Crystal & Functional & Remark & Result \\
\hline
MgI$_2$(0001) deposited on PbS(100) & ML-r²SCAN+rVV10 with HSE06 band edges & - & ΔE$_v$ (film relative to the substrate) -2.44 eV \\
K0.5Na0.5TaO3/La0.5Bi0.5InO3 on NaTa0.25Nb0.75O3(001) & an ML model of a dielectric-dependent hybrid+SOC & this method failed a lab check & ΔE$_v$ (first layer relative to the second layer) -1.09 eV \\